Formula & Space group & System & Functional & Remark & Result \\
\hline
Ca$_{2}$SiGeN$_{4}$ & Pmn2$_{1}$, no. 31 & - & ML-r2SCANh & - & static k value 10.8 \\
RuIn2 & P4/mmm & (111) surface & ML-r2SCAN & - & specific surface energy 1.16 J/m2 \\
Ca6ZnN2P & Fm-3m & (110) surface & ML-r2SCAN & - & specific surface energy 0.74 J/m2 \\
V$_{2}$Ga$_{5}$ deposited on BP(001) & - & - & ML-r2SCAN & - & interface energy per unit area 1.44 J/m2 \\
In0.3125Ga0.6875As0.375P0.625/In0.25Ga0.75As0.3125P0.6875 on GaAs(001) & - & - & ML-HSE06+SOC & this method failed a lab check & electron barrier from In$_{0.3125}$Ga$_{0.6875}$As$_{0.375}$P$_{0.625}$ into In$_{0.25}$Ga$_{0.75}$As$_{0.3125}$P$_{0.6875}$ 0.09 eV \\
ZnFe$_{13}$Si$_{3}$Ge$_{4}$W & P2$_{1}$/c, no. 14 & - & ML-r2SCAN & - & estimated band gap 0.00 eV \\
tin ruthenium hydride Sn$_{2}$RuH$_{6}$ & Fm$\bar{3}$m, no. 225 & neutral Ru-site vacancy (VRu), ruthenium chemical potential at its upper limit & ML-r2SCAN & - & formation energy 1.94 eV \\
I solute in Al at 800 K & - & - & ML-r2SCAN & - & Gibbs energy of GB segregation -1.76 eV \\
B4As3P & I-42m & - & ML-r2SCAN & - & isotopically pure average lattice thermal conductivity at 300 K (r2SCAN, BTE) 308 W m-1 K-1 \\
ordered TiGe$_{0.75}$Si$_{0.25}$(103) surface & Pmm2, no. 25 & - & ML-RPBE & - & ΔE_H (RPBE) -0.11 eV \\
CuAl5Te8 & F-43m & - & ML-r2SCAN+rVV10 & - & isotopically pure average lattice thermal conductivity at 300 K (r2SCAN, BTE) 4.9 W m-1 K-1 \\
Sr(OCP)2 & C2/c & interstitial P & ML-HSE06 & further charges may be stable & (-/0) level relative to the valence band maximum 2.30 eV \\
strontium gadolinium osmium silicide SrGd$_{2}$Os$_{3}$Si$_{9}$ & Cm, no. 8 & neutral Gd-site vacancy (VGd), gadolinium chemical potential at its upper limit & ML-r2SCAN & - & formation energy 4.65 eV \\
Hg solute in Al at 850 K & - & - & ML-r2SCAN & - & Gibbs energy of GB segregation -0.42 eV \\
strontium palladium silicide SrPd$_{11}$Si & C2/m, no. 12 & (201)-oriented surface & ML-r2SCAN & - & work function Φ 4.37 eV \\
a-Si-Y-Al-O (cation ratio Si:Y:Al = 57:39:4) & - & - & ML-r2SCAN & a learned potential made the glass & ΔE$_{f}$ -3.27 eV atom⁻¹ \\
Fe(100)/1L-WS$_{2}$ & - & - & ML-r2SCAN+rVV10 with HSE06 band edges & this method failed a lab check & electron injection barrier 0.49 eV \\
AuCr$_{2}$HS$_{4}$ & P$\bar{6}$m2, no. 187 & Cr on the S site (CrS), at the chemical potential limit most favorable to the defect & ML-r2SCAN with HSE06 band edges & further charges may be stable & midgap formation energy 4.55 eV \\
intermetallic Y$_{4}$ScGa & P4/mmm, no. 123 & - & ML-r2SCAN & - & estimated band gap 0.00 eV \\
potassium beryllium chromium oxide K$_{2}$Be$_{15}$Cr$_{3}$O$_{23}$ & P$\bar{4}$2m, no. 111 & - & ML-r2SCAN & - & average linear thermal expansivity at T = 300 K 5.6 ×10⁻⁶ K⁻¹ \\
AcAlSO6 & P312 & - & ML-r2SCAN & - & m$_{e}$* 0.61 m₀ \\
silver copper nickel fluoride Ag$_{2}$CuNiF$_{6}$ & P2$_{1}$/c, no. 14 & - & ML-HSE06 & - & estimated band gap 3.63 eV \\
a-C$_{9}$N (mass density 2.771 g cm⁻³) & - & - & ML-r2SCAN+rVV10 & a learned potential made the glass & energy of formation 0.47 eV atom⁻¹ \\
La3CuSnSe7 (lanthanum copper tin selenide) & P6_3 & Ca(La) & ML-DD-RSH-CAM & further charges may be stable & (-/0) level relative to the valence band maximum 0.33 eV \\
Zr$_{32}$AlIn$_{7}$As$_{8}$N$_{16}$ & P3m1, no. 156 & - & ML-r2SCAN & - & Drude plasma energy ħΩ_p 2.29 eV \\
YSb(100) on ThN(100) & - & - & ML-r2SCAN+rVV10 & this method failed a lab check & work of separation W$_{sep}$ 1.32 J/m2 \\
P4/mbm Hf3Si2(110) on Fddd Ag2SeO4(011) & - & - & ML-r2SCAN+rVV10 with HSE06 band edges & this method failed a lab check & electron injection barrier -0.05 eV \\
magnesium platinum germanide Mg$_{5}$Pt$_{6}$Ge & Cmmm, no. 65 & - & ML-r2SCAN & - & Drude plasma energy ħΩ_p 6.03 eV \\
ZrTa4Ir5 & P4/mmm & - & ML-r2SCAN & - & Drude plasma energy ħΩ_p 6.66 eV \\
ScRhMg2 & P4/nmm & (001) surface & ML-RPBE & - & ΔE_H (RPBE) -0.01 eV \\
Ca2HgSe3 & P-3m1 & Cu on Ca's site, in the growth that favours it most & ML-r2SCAN with HSE06 band edges & further charges may be stable & midgap formation energy 0.60 eV \\
molybdenum germanide MoGe & Fd$\bar{3}$m, no. 227 & (110)-oriented surface & ML-PBEsol & - & work function Φ 4.63 eV \\